Surrogate-model predictions for real and hypothetical materials (not calculations).

ML-r2SCAN+rVV10 gives Sc$_2$Sb$_2$PO [No. 87] a ΔE$_f$ of -1.6 eV per atom.
ML-r²SCAN predicts that Fe3Zr on amorphous HfO2 (remark: a learned potential made the glass) has a W$_{sep}$ (unrelaxed) of 3.2 J/m^2.
ML-r2SCAN+rVV10 predicts that TiSi$_2$(010) (Fddd)/CuGe(101) (Pnma) (remark: this method failed a lab check) has a work of separation of 2.5 J/m^2.
ML-r2SCAN+rVV10 gives the La(001)–Sr-ended orthorhombic perovskite-type SrHfO$_3$(101) interface (remark: this method failed a lab check) a work of separation of 1.3 J/m^2.
ML-r2SCAN+rVV10 with HSE06 band edges gives fcc Cu(100)/orthorhombic Cu$_3$AsS$_4$(010) (remark: this method failed a lab check) an n-type Schottky barrier of 0.4 eV.
ML-r2SCAN, from the Fermi surface predicts that Co$_2$Pt$_3$ [No. 139] has a mean intraband plasma frequency of 6.7 eV.
ML-r²SCAN predicts that non-crystalline Al$_{0.42}$Sc$_{0.41}$Si$_{0.17}$O$_{1.585}$ (remark: a learned potential made the glass) has a predicted electronic gap counting tail states of 4.2 eV.
ML-r2SCAN+rVV10 predicts that non-crystalline As$_{0.05}$Te$_{0.6}$S$_{0.35}$ (remark: a learned potential made the glass) has a modulus of elasticity of 17 GPa.